{"compound": "Ge₃As₂Se₃", "space_group": "P1", "method": "ML-r2SCAN", "estimated bandgap [eV]": 0.91}
{"compound": "Lu₂ScMo₆Pt₁₅", "space_group": "P2₁/c", "method": "ML-r2SCAN", "estimated bandgap [eV]": 0.00}
{"compound": "Li₄TaCu₈SeO₈", "space_group": "P1", "method": "ML-r2SCAN", "estimated bandgap [eV]": 0.00}
{"compound": "TaGe₉", "space_group": "P2₁/c", "method": "ML-r2SCAN", "estimated bandgap [eV]": 0.00}